Estimates, from a fitted model

# ML-estimated Debye temperature Θ_D [K]; ML-estimated bulk modulus [GPa]; ML-estimated volume per atom V₀ [Å³]; ML-estimated energy of formation [eV per atom]; ML-estimated melting point T_m [K]
LuPtSi₂ = 330, 148, 17.03, -0.94, 1900
Ba₅Al₄Bi₅ = 170, 32.5, 35.3, -0.68, 1200
AuLuPd4 = 250, 165, 16.49, -0.58, 1800
AsCRe₂Y (space group Cmcm, no. 63) = 310, 179, 15.84, -0.44, 2100
GdAlGa₆ (space group P4/mmm, no. 123) = 280, 71, 18.94, -0.36, 910
C₇H₅NO₅Ca = 340, 24.3, 10.28, -0.72, 630
CaGe₁₂Pt₄ = 190, 113, 18.63, -0.36, 1100
CeTlZn = 200, 57, 25.3, -0.42, 1100
BaAg₁₃ = 200, 83, 19.07, -0.07, 1200
BaP2Br2 (space group I4/mmm) = 190, 22.6, 30.0, -1.40, 1000
Nb₀.₈₈Mo₀.₁₂ (space group Im3̄m, no. 229) = 270, 178, 17.68, -0.06, 2500
Ni₁₄Ag₂Se₉ = 270, 108, 15.05, -0.29, 1200
Cr3Bi14 = 110, 36.8, 29.3, 0.01, 600
NiPt₂ = 300, 247, 13.78, -0.07, 1800
Zr₂Fe₄Si₅ = 570, 180, 13.48, -0.65, 1900
DySbCo = 280, 99, 20.3, -0.75, 1700